In0.3125Al0.6875As0.125P0.875/GaAs on GaAs(001)
functional: ML-HSE06+SOC
remark: this method failed a lab check
valence band offset (first layer relative to the second layer): -0.7 eV